Machine-learning estimates, not calculations

{"formula": "hexagonal GaN", "case": "O on N's site next to interstitial Cu", "xc": "ML-predicted HSE06", "fixed-charge binding energy (q = 0) [eV]": 1.09}
{"formula": "theta-Al2O3", "case": "Mg_Al-Sc_Al complex", "xc": "ML-predicted HSE06", "binding energy of the 0 complex [eV]": 0.21}